Surrogate-model predictions

Formula; Method; Interface separation energy [J m⁻²]
film of tetragonal SrAu₂O₄(112) on cubic MgSe₂(110); surrogate r2SCAN+rVV10; 1.9